Learned estimates of DFT results for real and hypothetical materials (not calculations).

[ML-r2SCAN meta-GGA] LaY3Ni2Sn6Ir2Pd6 (I-4m2): plasma frequency = 3.33 eV
[ML-HSE06 + spin-orbit coupling] Ge/Hg₀.₀₆₂₅Zn₀.₉₃₇₅S₀.₈₁₂₅Te₀.₁₈₇₅ interface grown on MgS₀.₈₇₅Se₀.₁₂₅(110) (remark: this method failed a lab check): electron barrier from the first layer into the second = -0.01 eV
[ML-r2SCAN meta-GGA] Mn (P4132), dilute Mo solute: heat of solution from its element = 0.25 eV
[ML-r2SCAN with HSE06 band edges] Hf7ZrO16 (P-1), Mn on Zr's site, in the growth that favours it most (remark: further charges may be stable): formation energy with Fermi level in mid gap = 0.69 eV
[ML-r2SCAN meta-GGA] (11-1) Li₁₁TiAs₅ surface (Cm): surface energy = 0.53 J/m²
[ML-r2SCAN+U] NaLi₂MnAl₃O₇ (P-1), at 300 kelvin: isotopically pure lattice thermal conductivity = 8.0 W/(m K)
[ML-r2SCAN meta-GGA] Sr2Al3Cu3Si4Pt (P-4): energy of formation = -0.42 eV per atom
[ML-r2SCAN with HSE06 band edges] Hf₅Ge₃/GaN(0001) contact (remark: this method failed a lab check): electron barrier = 0.42 eV
[ML-r2SCAN meta-GGA] film of Hf₃W on HfO₂, with 7 O/nm² at the interface (remark: a learned potential made the glass; this method failed a lab check): effective work function = 3.48 eV
[ML-HSE06 + spin-orbit coupling] In₀.₇₅Al₀.₂₅P/AlAs interface grown on InAs(001) (remark: this method failed a lab check): electron barrier from the first layer into the second = 0.05 eV
[an ML model of the study of adsorption in HSE06 (starting from r2SCAN's structures)] (010) ordered NiSn₀.₅Ge₀.₅ surface (Pbcm): adsorption energy of H by HSE06 = -0.50 eV
[ML-r2SCAN on a learned potential's paths] Péligot's salt (KCrO₃Cl), Va_O migration, ion charge: -2, path: the easiest: migration barrier = 0.55 eV
[ML-r2SCAN+rVV10 with HSE06 band edges] KMgF₃(110) with a CdO(100) overlayer: valence offset (film less substrate) = 3.86 eV
[ML-r2SCAN meta-GGA] MnSc on amorphous Al2O3 (remark: a learned potential made the glass): unrelaxed work of separation = 3.60 J/m²
[ML-r2SCAN+rVV10 with HSE06 band edges] monolayer BiOI on 1T-TaS2 (remark: this method failed a lab check): electron barrier = 0.45 eV
[ML-r2SCAN with HSE06's shift] amorphous Al₂₉Te₂₇Se₄₄ (at.%) (remark: a learned potential made the glass; this method failed a lab check): predicted Tauc gap = 1.25 eV
[ML-r2SCAN meta-GGA] CCu3Si (P-4m2): predicted band gap = 0.00 eV
[ML-HSE06 hybrid DFT] RbLiSc2Te4 (R-3m): predicted band gap = 1.44 eV
[ML-r2SCAN meta-GGA] Y₇ZnGe₈IrPd₃ (P2/m): predicted band gap = 0.00 eV
[ML-r2SCAN meta-GGA] (0001) Lu₂Ni₃ surface (P-3m1): work function = 3.15 eV
[ML-r2SCAN meta-GGA] SnGaB (Cmcm) (remark: without LO-TO splitting): top optical phonon = 817 cm⁻¹
[ML-r2SCAN+D4] Ba4Hf3O10 (I4/mmm): static permittivity = 30.4
[ML-r2SCAN meta-GGA] film of Ni₃W on HfSiO₄ (remark: a learned potential made the glass): unrelaxed work of separation = 1.02 J/m²
[ML-r2SCAN with HSE06 band edges] RuPS (P2₁/c), sulfur-site chlorine (remark: further charges may be stable): transition level above valence band (+1/0) = 0.65 eV
[ML-r2SCAN+rVV10 with HSE06 band edges] Fm-3m HfN(100) on Fm-3m KBr(100) (remark: this method failed a lab check): electron barrier = 0.28 eV
[an ML model of a dielectric-dependent hybrid + spin-orbit coupling] K₀.₅Ag₀.₅TaO₃/Y₀.₅Bi₀.₅GaO₃ interface grown on SrTiO₃(001) (remark: this method failed a lab check): electron barrier from the first layer into the second = 1.38 eV
[ML-r2SCAN+rVV10 with HSE06 band edges] Sr2GaS3 (C2/m), S on Sr's site, in the growth that favours it most (remark: further charges may be stable): formation energy with Fermi level in mid gap = 2.07 eV
[ML-r2SCAN meta-GGA] La₂FeZnN (P2₁3): plasma frequency = 1.67 eV
[ML-r2SCAN on a learned potential's paths] MgTa₄O₁₁ (P6₃22), Va_Mg migration, ion charge: 2, path: the easiest: migration barrier = 1.68 eV
[ML-HSE06 + spin-orbit coupling] In₀.₂₅Al₀.₀₆₂₅Ga₀.₆₈₇₅Sb/AlSb interface grown on GaP₀.₀₆₂₅Sb₀.₉₃₇₅(001) (remark: this method failed a lab check): hole barrier from the first layer into the second = 0.50 eV
[ML-r2SCAN+rVV10] YInBi2O6 (Pnma), (001) surface: surface energy = 0.95 J/m²
[ML-HSE06 hybrid DFT] ScNbSe₄ (C2/m): predicted band gap = 0.00 eV